Values estimated by a neural network for real and hypothetical materials.

crystal  symmetry  case  method  remark  result
AlBiGaO₆Y  P2₁  -  ML-r²SCAN and HSE06  -  εs 31.8
O-doped Ag at 550 K  -  -  ML-DFT (r2SCAN)  -  Gibbs free energy of grain boundary segregation -0.37 eV
Pm-3m ScRh3(110) on Fddd Sc2Se3(001)  -  -  ML-r²SCAN+rVV10 with HSE06 band edges  this method failed a lab check  n-SBH 0.31 eV
MoAs2Te2  P3m1  interstitial Co  an ML model of the study of a defect (r²SCAN+rVV10, against HSE06's band edges)  further charges may be stable  energy of formation of the defect with the Fermi energy at the gap centre, in the growth limit that favours it 2.00 eV
PbTiO₃–LaScO₃ heterointerface, (001) orientation, at the in-plane lattice constant of K₀.₅Na₀.₅NbO₃  -  -  an ML model of a dielectric-dependent hybrid with spin–orbit coupling  this method failed a lab check  conduction band lineup (LaScO₃ measured from PbTiO₃) 2.80 eV
AsGeO₆Sr  Pc  -  ML-r²SCAN+U  -  G-modulus 53 GPa
BaP  C2/m  -  ML-DFT (r2SCAN)  without LO-TO splitting  highest phonon wavenumber at q = 0 (without LO–TO splitting) 433 cm^-1
Y8SnAg2  C2/m  -  ML-DFT (r2SCAN)  -  predicted VBM–CBM gap 0.00 eV